# Approximate values from a learned model for real and hypothetical materials (not simulated directly)

Formula & Space group & Case & Method & Result \\
\hline
Cu3MoO6 (copper molybdenum oxide) & Pa-3 & neutral Cu-site vacancy, Cu-rich regime & ML-r2SCAN & E_form 2.53 eV \\
Sr2LaUO6 (strontium lanthanum uranium oxide) & P2_1/c & - & ML-r2SCAN+U & electron band mass 2.75 m0 \\